Estimates, from a fitted model

Columns: ML-estimated forbidden gap [electron-volts]; ML-estimated hardness [gigapascals]; ML-estimated volume per atom [Å^3]; ML-estimated room-temperature thermal conductivity [W/(m K)]
Cd₀.₉₉Bi₀.₀₁O | 2.47 3.81 13.03 6.8
Ni0.75Cu0.25S2 | 0.39 6.0 15.75 5.1
NaV0.1WAs0.9O6 | 3.39 4.34 12.89 2.8
Cs₀.₅₂Rb₀.₄₈Tl₀.₈₄Cl₃ | 2.71 0.72 32.0 0.45
KAgCl₂ | 4.27 0.152 25.4 0.9
RbYGe₀.₅Sn₀.₅S₄ | 2.79 2.26 26.7 1.1
trigonal La₁.₆Y₀.₄O₃ (P-3m1, No. 164) | 5.41 6.1 16.90 3.0
In₂.₄Sb₅.₆Pb₃S₁₅ | 1.51 1.04 24.2 0.76
LiGaZn2Se4 | 2.87 2.22 22.9 4.4
Cs7Lu2SbF18 | 7.05 1.32 21.3 0.78
RbLi₅NCl | 2.03 1.87 19.54 12
Cu₉Te₄F₆O₁₄ | 2.36 4.16 12.77 1.5
Na₀.₆Li₀.₄VO₃ | 2.92 3.04 13.16 2.3
Br₆Pb₄S | 2.76 0.397 30.1 0.38
Al2Hg2Se5 (P-3m1) | 1.81 1.59 25.4 1.0
LaMg₂H₇Pt | 1.41 3.51 10.68 3.1